| Crystal | Space group | Case | Theory | Remark | Result |
|---|---|---|---|---|---|
| Cu₅O₄Sc | P31m, no. 157 | - | ML-r2SCAN | - | electron effective mass 0.90 electron masses |
| Mn₂N₂NiPr₂Zn | C2, no. 5 | - | ML-r2SCAN | - | formation energy -0.76 eV per atom |
| Cu₂GaInO₄ | P3̄m1, no. 164 | magnesium-on-copper substitution (MgCu), in the growth limit that most favours this defect | ML-r²SCAN with HSE06 band edges | further charges may be stable | formation energy with Fermi level in mid gap 2.17 eV |
| Pb3W2O6(OH)2·2H2O | Cc | - | ML-DD-RSH-CAM | - | predicted band gap 5.12 eV |
| F-43m InP(100) on Fm-3m K2PtCl6(100) | - | - | ML-r²SCAN+rVV10 with HSE06 band edges | - | valence offset (film less substrate) 2.26 eV |
| amorphous SiO₂/HfO₂ with a mixed-oxide dipole layer (75% Ca, 25% Ge) | - | - | ML-r2SCAN | a learned potential made the glass; this method failed a lab check; the HfO2 is largely crystalline | threshold shift -0.689 V |
| Br₂Cl₄Cs₂U | I4/mmm, no. 139 | - | ML-HSE06 | - | predicted band gap 3.32 eV |
| KS₃U | Pnma, no. 62 | - | ML-r2SCAN | without LO-TO splitting | highest zone-center phonon 386 cm⁻¹ |
| MgO₆VY₂ | R3̄, no. 148 | (011̄2) slab | ML-r²SCAN+U | - | ionization energy 3.88 eV |
| amorphous SiBaOx (Si:Ba = 93:7) | - | - | ML-r²SCAN+rVV10 | a learned potential made the glass | Young's modulus 63 GPa |
| AlSnSr | P6₃/mmc, no. 194 | - | ML-PBEsol with spin–orbit coupling | - | phonon-limited resistivity at 300 K 55 μΩ cm |
| C₂H₁₂FFeN₆O₈Te₂ | C2/c, no. 15 | - | ML-r²SCAN+rVV10 | - | predicted band gap 2.13 eV |
| Al₂Ca₃P₄ | C2/c, no. 15 | silicon-on-aluminum substitution (SiAl) | ML-DD-RSH-CAM | further charges may be stable | transition level above valence band (+1/0) 1.90 eV |
| Mg2GeSiAs4 | I-4 | - | ML-r²SCAN and r²SCAN+rVV10 | - | static dielectric constant 11.4 |
| β-AlIn₀.₂₅Ga₀.₇₅O₃/β-Ga₂O₃, pseudomorphic on β-Al₀.₅Ga₁.₅O₃(010) | - | - | an ML model of a dielectric-dependent hybrid with spin–orbit coupling | this method failed a lab check | hole barrier from the first layer into the second -0.05 eV |
| Cu3Au(111) on ScB2(10−11) (aluminium diboride structure) | - | - | ML-r²SCAN+rVV10 | this method failed a lab check | work of separation 2.89 J/m² |